Crystal & Space group & Case & Functional & Remark & Result \\
\hline
cubic TiPtGe(100)/cubic SrS(100) heterojunction & - & - & ML-r2SCAN+rVV10 with HSE06 band edges & - & valence offset (film less substrate) 2.38 eV \\
GaZn$_{7}$Si$_{8}$Rh$_{12}$P$_{4}$ & P1 & - & ML-HSE06 & - & predicted band gap 0.00 eV \\
a-HfO$_{2}$ covered by Sb$_{3}$Zn & - & - & ML-r²SCAN & a learned potential made the glass & unrelaxed work of separation 0.50 J/m² \\
aluminium niobate & C2/m & Li interstitial defect (Li$_{i}$) & ML-r2SCAN with HSE06 band edges & further charges may be stable & transition level above valence band (+1/0) 4.38 eV \\
P63/mmc BN(0001) on P-3m1 TiS2(0001) & - & - & ML-r2SCAN+rVV10 with HSE06 band edges & - & valence offset (film less substrate) -0.75 eV \\
LaZn$_{4}$/Si(100) contact & - & - & ML-r²SCAN & - & interface energy 0.54 J/m² \\
K$_{8}$Zr$_{3}$HBrO$_{13}$ & P2/m & - & ML-r²SCAN & - & mean electron mass 1.21 m_e \\
C22H28I2N4Ni & P-1 & - & ML-r2SCAN+rVV10 & - & hole mass 13.4 m_e \\
SrGe$_{2}$P$_{2}$ & P4$_{2}$mc & N on the P site (N$_{P}$), in the growth environment that most promotes this defect & ML-r2SCAN with HSE06 band edges & further charges may be stable & formation energy with Fermi level in mid gap 1.72 eV \\
W with Cd in solid solution (500 K) & - & - & ML-r²SCAN & - & free energy of segregation to grain boundaries -1.46 eV \\
rhombohedral NaLuS$_{2}$(10$\bar{1}$4) on rhombohedral NaRhO$_{2}$(10$\bar{1}$4) & - & - & ML-r2SCAN+rVV10 & this method failed a lab check & work of separation 1.43 J/m² \\
Na2GeSe3 & Cmc21 & - & ML-r2SCAN+rVV10 & - & mean electron mass 0.62 m_e \\
Ni(111) on LaScO3(100) (orthorhombic perovskite structure) & - & - & ML-r2SCAN+rVV10 with HSE06 band edges & - & electron barrier 2.43 eV \\
FeO(SeO$_{4}$) & Pnma & (011)-oriented surface & ML-r²SCAN & - & ionization energy 8.04 eV \\
glassy Ta$_{2}$O$_{5}$-ZrO$_{2}$-Bi$_{2}$O$_{3}$-Ga$_{2}$O$_{3}$ (41.3 mol% ZrO$_{2}$, 11.9 mol% Bi$_{2}$O$_{3}$ and 5.6 mol% Ga$_{2}$O$_{3}$, balance Ta$_{2}$O$_{5}$) & - & - & ML-r2SCAN+rVV10 & a learned potential made the glass & formation energy -2.95 eV/atom \\
EuCuAs & P6$_{3}$/mmc & - & ML-r²SCAN & - & shear modulus 48.2 GPa \\
glassy W$_{44}$Co$_{28}$Te$_{28}$ & - & - & ML-r2SCAN+rVV10 & a learned potential made the glass & formation energy 0.23 eV/atom \\
Cs2Li2UTe4 & C2/m & Li–Cs exchange defect, charge: 0 & ML-r2SCAN+rVV10 & - & energy to exchange two nearby atoms 1.69 eV \\
Co(0001) on MgF2(110) (rutile structure) & - & - & ML-r2SCAN+rVV10 & this method failed a lab check & work of separation 0.61 J/m² \\
amorphous Co64Nb26La10 oxide & - & - & ML-r²SCAN & a learned potential made the glass & static dielectric constant 18.1 \\
a-Al$_{2}$O$_{3}$ covered by crystalline W$_{3}$Al & - & - & ML-r²SCAN & a learned potential made the glass; this method failed a lab check & effective work function 4.21 eV \\
glassy Al$_{2}$O$_{3}$-ZrO$_{2}$ (48.1 mol% Al$_{2}$O$_{3}$, balance ZrO$_{2}$) & - & - & ML-r2SCAN with HSE06's shift & a learned potential made the glass; this method failed a lab check & predicted Tauc gap 5.47 eV \\
SnVCu & P6$_{3}$/mmc & (10$\bar{1}$2)-oriented surface & ML-r²SCAN & - & work function 4.37 eV \\
CaSnS$_{3}$ & R$\bar{3}$ & Sb on the Sn site (Sb$_{Sn}$) & ML-HSE06 & further charges may be stable & transition level above valence band (+1/0) 1.71 eV \\